ML-r2SCAN gives orthorhombic Ba16Ga32Co3Ni21Pt8 in Cmcm a predicted band gap of 0.00 eV.
ML-r²SCAN+rVV10 gives Ca2Gd2Te5 in P-3m1 a predicted band gap of 1.37 eV.
ML-r²SCAN+rVV10 gives hexagonal Y6ZnBi2 in P-62m a predicted band gap of 0.00 eV.
ML-r2SCAN predicts that CaCoSn6 in P4/mmm has a predicted band gap of 0.00 eV.